Estimates from a network trained on simulations for materials that may not exist (not first-principles results)

When Zr2Nb3C4O [R-3m] is calculated with ML-r2SCAN meta-GGA, the predicted band gap is 0.0 eV.
When MnSeO4·H2O [C2/c] is calculated with ML-r2SCAN+U, the hole mass is 8 mₑ.